Li₃ScMg₄ in P2/m | ML-DFT-r2SCAN | elastic modulus c33: 74 GPa
RuZn₄ in I4/m | ML-DFT-r2SCAN | elastic modulus c33: 184 GPa